Properties predicted by machine learning for possibly hypothetical materials (not first-principles results)

We ran ML-DFT (r2SCAN) on the (0001) face of O<sub>9</sub>Sr<sub>3</sub>Ta<sub>2</sub>Zn [P-3m1, trigonal] (from the bulk band edges) and found that its ionization energy is 4.78 eV.
When a neutral N vacancy defect (VN) in CoLi<sub>2</sub>N [P2<sub>1</sub>/c, monoclinic] (nitrogen chemical potential at its upper limit) is calculated with ML-DFT (r2SCAN), the defect formation energy is 2.97 eV.